Estimates for ideal, clean interfaces

Q: What does surrogate r2SCAN+rVV10 give for rutile-type IrO2(100) covered by cubic RhSi(110)?
A: The work of separation per unit area is 3.13 J/m².

Task: estimate the surrogate r2SCAN+rVV10 result for SiO2(001) (I-42d) covered by orthorhombic Sc2Te3(001).
Answer: work of separation per unit area 1.1 J/m²

Task: estimate the surrogate r2SCAN+rVV10 result for R-3c InF3(0001) on R-3c Cr2O3(0001).
Answer: work of separation per unit area 1.41 J/m²

Task: estimate the surrogate r2SCAN+rVV10 result for Fd-3m LaRh2(111) on Pm-3m LuMg(111).
Answer: work of separation per unit area 3.5 J/m²

Q: What does surrogate r2SCAN+rVV10 give for tetragonal TiAl(001) covered by orthorhombic YGe(111)?
A: The work of separation per unit area is 3.38 J/m².

Task: estimate the surrogate r2SCAN+rVV10 result for AgMg(110)/corundum-structured Ga2O3(11−20) (remark: this method failed a lab check: a work of adhesion's change between two substrates).
Answer: interface separation energy 1.6 J/m²

Task: estimate the surrogate r2SCAN+rVV10 result for cubic ScAl3(110) covered by cubic ScPt(110).
Answer: work of separation per unit area 2.53 J/m²

Task: estimate the surrogate r2SCAN+rVV10 result for cubic SrHg(100) covered by face-centered cubic Pt(110).
Answer: work of separation per unit area 3.66 J/m²

Task: estimate the surrogate r2SCAN+rVV10 result for Ce(001) on MgTiO3(0001) (ilmenite structure) (remark: this method failed a lab check: a work of adhesion's change between two substrates).
Answer: interface separation energy 1.63 J/m²

Task: estimate the surrogate r2SCAN+rVV10 result for P63/mmc Mo2GaC(0001) on Fm-3m Ni(110).
Answer: work of separation per unit area 4.96 J/m²

Task: estimate the surrogate r2SCAN+rVV10 result for trigonal Ce2N2Se(01-11) covered by orthorhombic CoB(210) (remark: this method failed a lab check: work of separation).
Answer: work of separation per unit area 1.94 J/m²

Task: estimate the surrogate r2SCAN+rVV10 result for rhombohedral HgIn(11-20) covered by hexagonal Pd2Ge(10-10).
Answer: work of separation per unit area 2.03 J/m²

Q: What does surrogate r2SCAN+rVV10 give for tetragonal HgCdTe2(100) [zincblende (110)] covered by tetragonal Nb4N5(001) (remark: this method failed a lab check: work of separation)?
A: The work of separation per unit area is 0.67 J/m².

Q: What does surrogate r2SCAN+rVV10 give for P63/mmc Dy(10-10) on Pnma IrGe(101)?
A: The work of separation per unit area is 3.64 J/m².

Task: estimate the surrogate r2SCAN+rVV10 result for InSe(0001) (P-6m2) covered by hexagonal Pd2Ge(10-10) (remark: this method failed a lab check: work of separation).
Answer: work of separation per unit area 0.77 J/m²

Q: What does surrogate r2SCAN+rVV10 give for Pnma Ir3Si4(100) on P4/nmm LaSF(001) (remark: this method failed a lab check: work of separation)?
A: The work of separation per unit area is 1.02 J/m².